At the ML-r2SCAN on a learned potential's paths level, strontium diffusion via vacancies in cubic SrSnO₃ (strontium stannate) (space group Pm3̄m) (ion charge: 2, path: the easiest) shows a migration energy ΔE_m of 3.64 eV.
At the ML-r2SCAN on a learned potential's paths level, Naᵢ diffusion in monoclinic Na₂Ho₂TlBWO₁₀ (space group P2₁/c) (ion charge: 1, path: the easiest) shows a migration energy ΔE_m of 0.18 eV.
At the ML-r2SCAN+U on a learned potential's paths level, yttrium diffusion via vacancies in trigonal YCrSeO₆ (space group P3̄1c) (ion charge: 3, path: the easiest) shows a migration energy ΔE_m of 3.54 eV.
According to ML-r2SCAN on a learned potential's paths, Inᵢ diffusion in cubic ordered In₀.₂₅Al₀.₇₅P (space group P4̄3m) (ion charge: 3, path: the easiest) has a migration energy ΔE_m of 1.09 eV.
According to ML-r2SCAN on a learned potential's paths, silver diffusion via vacancies in tetragonal Ba₂Ag₂NiS₂Se₂ (space group I4/mmm) (ion charge: 1, path: the easiest) has a migration energy ΔE_m of 0.22 eV.
At the ML-r2SCAN on a learned potential's paths level, Sr migration by the vacancy mechanism in Sr2AlTaO6 (space group Fm-3m) (charge: 2, path: the easiest) shows a migration energy ΔE_m of 4.36 eV.
According to ML-r2SCAN on a learned potential's paths, Se migration by the vacancy mechanism in Hf9W4Se (space group P63/mmc) (path: the easiest) has a migration energy ΔE_m of 3.94 eV.
According to ML-r2SCAN on a learned potential's paths, Alᵢ diffusion in trigonal Co₂Al₃ (space group P3̄m1) (path: the easiest) has a migration energy ΔE_m of 0.71 eV.